Sr4AtH9C4BrN3 (R-3m), interstitial N
functional: ML-HSE06
remark: further charges may be stable
transition level ε(0/−) measured from the VBM: 2.3 eV

NaLiB2H8 (P3m1), hydrogen vacancy
functional: ML-r2SCAN with HSE06 band edges
remark: further charges may be stable
transition level ε(0/−) measured from the VBM: 5.7 eV

GaAl2P3 (Cc), carbon at the phosphorus position
functional: ML-HSE06
remark: further charges may be stable
transition level ε(0/−) measured from the VBM: 0.0 eV

AgNb3O8 (Ibam), W on Nb's site
functional: ML-r2SCAN with HSE06 band edges
remark: further charges may be stable
transition level ε(0/−) measured from the VBM: 2.9 eV